| Crystal | Symmetry | Method | Cell volume per atom [Å³ per atom] |
|---|---|---|---|
| Pd2PtSe | Cmcm | ML-r²SCAN | 17 |